Surrogate-model predictions

Crystal & Theory & Remark & Interfacial work of separation [J m⁻²] \\
\hline
P4$_{2}$/n Zr$_{3}$Si(100) on top of I$\bar{4}$ Cu$_{2}$ZnSnS$_{4}$(100) & ML-r2SCAN+rVV10 & this method failed a lab check: work of separation & 3.3 \\
Pm$\bar{3}$m LaSn$_{3}$(100) on top of P$\bar{3}$m1 HfTe$_{2}$(0001) & ML-r2SCAN+rVV10 & - & 0.9 \\
Fm$\bar{3}$m TiN(100) on top of Fm$\bar{3}$m YPo(100) & ML-r2SCAN+rVV10 & - & 0.7 \\
P6$_{3}$/mmc Nb$_{4}$AlC$_{3}$(0001) on top of P4/nmm Bi$_{2}$OS$_{2}$(001) & ML-r2SCAN+rVV10 & this method failed a lab check: work of separation & 2.8 \\